Rough figures, taken from calculations and perturbed at random

alpha-quartz O2Si (space group P3_221, no. 154), aluminum substituting for silicon | approximate HSE06 | ε(0/−1) − Ev: 1.3 eV
α-GaN, pair made of aluminum substituting for gallium and calcium substituting for gallium | approximate HSE06 | ε(0/−1) − Ev: 0.57 eV
α-Al2O3 (space group R-3c), N on O's site next to interstitial H | approximate HSE06 | ε(+2/+1) − Ev: 1.11 eV
wurtzite OZn, pair made of sulfur substituting for oxygen and a vacant zinc site | approximate HSE06 (remark: S_O–v_Zn can rearrange into a lower defect) | ε(+1/0) − Ev: 0.89 eV
4H-CSi, pair made of aluminum substituting for silicon and magnesium substituting for silicon | approximate HSE06 | ε(−2/−3) − Ev: 1.84 eV
HfO2 (space group Pca2_1, no. 29), pair made of scandium substituting for hafnium and silicon substituting for hafnium | approximate HSE06 | ε(−2/−3) − Ev: 5.27 eV
cubic O3Y2, pair made of zirconium substituting for yttrium and a vacant oxygen site | approximate HSE06 (remark: at or just beyond a band edge in HSE06) | ε(−2/−3) − Ev: 5.93 eV
MgO (space group Fm-3m, no. 225), pair made of fluorine substituting for oxygen and scandium substituting for magnesium | approximate HSE06 | ε(+1/0) − Ev: 6.69 eV